# A fitted model's guesses for materials that may not exist (not first-principles results)

We ran an ML model of a dielectric-dependent hybrid + spin-orbit coupling on NaTaO3/Ba0.5Pb0.5TiO3 on SrTiO3(001) (remark: this method failed a lab check) and found that its valence band step from Ba0.5Pb0.5TiO3 to NaTaO3 is -1.4 eV.
We ran an ML model of a dielectric-dependent hybrid + spin-orbit coupling on the SrZr0.5Ti0.5O3/CaZr0.75Ti0.25O3 heterojunction, pseudomorphic on BaHf0.25Ti0.75O3(001) (remark: this method failed a lab check) and found that its valence band step from CaZr0.75Ti0.25O3 to SrZr0.5Ti0.5O3 is 0.1 eV.
We ran an ML model of a dielectric-dependent hybrid + spin-orbit coupling on the β-Al0.75In0.25GaO3/β-Al0.5In0.25Ga1.25O3 heterojunction, pseudomorphic on β-Al0.5Ga1.5O3(−201) (remark: this method failed a lab check) and found that its valence band step from β-Al0.5In0.25Ga1.25O3 to β-Al0.75In0.25GaO3 is -0.1 eV.
When the Ba0.5Pb0.5Zr0.25Ti0.75O3/CaSnO3 heterojunction, pseudomorphic on CaTiO3(001) is calculated with an ML model of a dielectric-dependent hybrid + spin-orbit coupling (remark: this method failed a lab check), the valence band step from CaSnO3 to Ba0.5Pb0.5Zr0.25Ti0.75O3 is 1.9 eV.
We ran an ML model of a dielectric-dependent hybrid + spin-orbit coupling on the LaAl0.5Sc0.5O3/KTaO3 heterojunction, pseudomorphic on NaTa0.5Nb0.5O3(001) (remark: this method failed a lab check) and found that its valence band step from KTaO3 to LaAl0.5Sc0.5O3 is 0.2 eV.
We ran an ML model of a dielectric-dependent hybrid + spin-orbit coupling on the β-Al1.25Ga0.75O3/β-Al1.5Ga0.5O3 heterojunction, pseudomorphic on β-In0.25Ga1.75O3(010) (remark: this method failed a lab check) and found that its valence band step from β-Al1.5Ga0.5O3 to β-Al1.25Ga0.75O3 is 0.1 eV.
When the SrSnO3/CaHfO3 heterojunction, pseudomorphic on SrZr0.5Sn0.5O3(001) is calculated with an ML model of a dielectric-dependent hybrid + spin-orbit coupling (remark: this method failed a lab check), the valence band step from CaHfO3 to SrSnO3 is -0.3 eV.
We ran an ML model of a dielectric-dependent hybrid + spin-orbit coupling on β-Ga2O3/β-Al0.5In0.5GaO3 on β-Al0.5Ga1.5O3(001) (remark: this method failed a lab check) and found that its valence band step from β-Al0.5In0.5GaO3 to β-Ga2O3 is -0.3 eV.
We ran an ML model of a dielectric-dependent hybrid + spin-orbit coupling on La0.5Bi0.5ScO3/Ba0.5Sr0.5TiO3 on NdGaO3(001) (remark: this method failed a lab check) and found that its valence band step from Ba0.5Sr0.5TiO3 to La0.5Bi0.5ScO3 is 0.9 eV.
We ran an ML model of a dielectric-dependent hybrid + spin-orbit coupling on the SrHf0.5Sn0.5O3/LaScO3 heterojunction, pseudomorphic on KNbO3(001) (remark: this method failed a lab check) and found that its valence band step from LaScO3 to SrHf0.5Sn0.5O3 is -0.7 eV.
When the β-Al0.75In0.5Ga0.75O3/β-Ga2O3 heterojunction, pseudomorphic on β-AlGaO3(001) is calculated with an ML model of a dielectric-dependent hybrid + spin-orbit coupling (remark: this method failed a lab check), the valence band step from β-Ga2O3 to β-Al0.75In0.5Ga0.75O3 is 0.2 eV.
We ran an ML model of a dielectric-dependent hybrid + spin-orbit coupling on the SrTiO3/LaAl0.5Y0.5O3 heterojunction, pseudomorphic on Sr0.5Pb0.5HfO3(001) (remark: this method failed a lab check) and found that its valence band step from LaAl0.5Y0.5O3 to SrTiO3 is 0.5 eV.
When the β-Ga2O3/β-Al1.5In0.5O3 heterojunction, pseudomorphic on β-Al0.5In0.25Ga1.25O3(001) is calculated with an ML model of a dielectric-dependent hybrid + spin-orbit coupling (remark: this method failed a lab check), the valence band step from β-Al1.5In0.5O3 to β-Ga2O3 is 0.3 eV.
When the β-Al1.25In0.25Ga0.5O3/β-AlIn0.25Ga0.75O3 heterojunction, pseudomorphic on β-Al0.75Ga1.25O3(001) is calculated with an ML model of a dielectric-dependent hybrid + spin-orbit coupling (remark: this method failed a lab check), the valence band step from β-AlIn0.25Ga0.75O3 to β-Al1.25In0.25Ga0.5O3 is -0.1 eV.
When BiScO3/SrSnO3 on Ba0.5Sr0.5TiO3(001) is calculated with an ML model of a dielectric-dependent hybrid + spin-orbit coupling (remark: this method failed a lab check), the valence band step from SrSnO3 to BiScO3 is 1.6 eV.
We ran an ML model of a dielectric-dependent hybrid + spin-orbit coupling on LaScO3/KTaO3 on Sr0.5Pb0.5Hf0.25Sn0.75O3(001) (remark: this method failed a lab check) and found that its valence band step from KTaO3 to LaScO3 is -0.1 eV.